# Values estimated by a neural network for materials that may not exist (not first-principles results)

Q: What does ML-r²SCAN+rVV10 with HSE06 band edges give for the CuAlTe2(110) (I-42d)/WS2(0001) (P6_3/mmc) interface?
A: The valence band offset (CuAlTe2 relative to WS2) is 0.16 eV.

Q: What does ML-r²SCAN+rVV10 with HSE06 band edges give for the Li2Te(110) (Fm-3m)/NdOBr(001) (P4/nmm) interface (remark: 4f levels left out)?
A: The valence band offset (Li2Te relative to NdOBr) is 2.63 eV.

Q: What does ML-r²SCAN+rVV10 with HSE06 band edges give for the CaPtO3(110) (Cmcm)/HgCdO2(100) (C2/m) interface?
A: The valence band offset (CaPtO3 relative to HgCdO2) is 0.42 eV.

Q: What does ML-r²SCAN+rVV10 with HSE06 band edges give for Fm-3m SrSe(100) on Fm-3m LiI(110), fit 2?
A: The valence band offset (SrSe relative to LiI) is 0.70 eV.

Task: estimate the ML-r²SCAN+rVV10 with HSE06 band edges result for the AuBr(001) (P4_2/ncm)/Al4C3(0001) (R-3m) interface.
Answer: valence band offset (AuBr relative to Al4C3) -1.08 eV

Task: estimate the ML-r²SCAN+rVV10 with HSE06 band edges result for the BaO(100) (Fm-3m)/BeTe(110) (F-43m) interface.
Answer: valence band offset (BaO relative to BeTe) 0.96 eV

Q: What does ML-r²SCAN+rVV10 with HSE06 band edges give for the CaSc2O4(001) (Pnma)/AgAlSe2(103) (I-42d) interface, coincidence cell 3?
A: The valence band offset (CaSc2O4 relative to AgAlSe2) is -1.81 eV.

Task: estimate the ML-r²SCAN+rVV10 with HSE06 band edges result for the RbBr(100) (Fm-3m)/KCl(100) (Fm-3m) interface.
Answer: valence band offset (RbBr relative to KCl) 0.78 eV

Q: What does ML-r²SCAN+rVV10 with HSE06 band edges give for P4/nmm BaZrN2(001) on F-43m BeSe(110)?
A: The valence band offset (BaZrN2 relative to BeSe) is 2.47 eV.

Q: What does ML-r²SCAN+rVV10 with HSE06 band edges give for P-1 Mg2V2O7(001) on P3221 SiO2(10-10)?
A: The valence band offset (Mg2V2O7 relative to SiO2) is 0.50 eV.

Q: What does ML-r²SCAN+rVV10 with HSE06 band edges give for the Ba2In2O5(100) (Ima2)/BiVO4(110) (C2/c) interface, coincidence cell 2?
A: The valence band offset (Ba2In2O5 relative to BiVO4) is 1.38 eV.

Q: What does ML-r²SCAN+rVV10 with HSE06 band edges give for Pmc21 InGaN2(010) [wurtzite (10-10)] on P63/mmc WS2(0001)?
A: The valence band offset (InGaN2 relative to WS2) is -0.23 eV.

Q: What does ML-r²SCAN+rVV10 with HSE06 band edges give for the Th3N4(0001) (R-3m)/C(111) (Fd-3m) interface?
A: The valence band offset (Th3N4 relative to C) is 0.30 eV.

Task: estimate the ML-r²SCAN+rVV10 with HSE06 band edges result for the Bi2OS2(001) (P4/nmm)/Bi2Se3(0001) (R-3m) interface.
Answer: valence band offset (Bi2OS2 relative to Bi2Se3) 0.30 eV

Q: What does ML-r²SCAN+rVV10 with HSE06 band edges give for the InSe(0001) (P-6m2)/Gd2Ti2O7(100) (Fd-3m) interface (remark: 4f levels left out)?
A: The valence band offset (InSe relative to Gd2Ti2O7) is 1.30 eV.

Q: What does ML-r²SCAN+rVV10 with HSE06 band edges give for the GeTe(111) (Fm-3m)/La2O2Te(102) (I4/mmm) interface?
A: The valence band offset (GeTe relative to La2O2Te) is 0.64 eV.